Learned estimates of DFT results.

ML-HSE06 predicts that MnTe₂ (101) in Pnnm (from the bulk band edges) has a VBM depth below vacuum of 5.1 eV. ML-r2SCAN predicts that TiLa₂O₅ (110) in Cmc2₁ (from the bulk band edges) has a VBM depth below vacuum of 5.5 eV. ML-r2SCAN+rVV10 gives LaOI (011̄5) in R3̄m (from the bulk band edges) a VBM depth below vacuum of 5.8 eV. ML-r2SCAN+rVV10 predicts that MgBa₂AsP (101̄) in C2/m (from the bulk band edges) has a VBM depth below vacuum of 3.1 eV.